Estimated by a model fitted to DFT

ML-r2SCAN+rVV10 predicts that BaO$_2$ (110) (I4/mmm) with a Cu$_2$MgSiSe$_4$ (010) (Pmn2$_1$) overlayer has a work of separation of 0.36 J/m^2.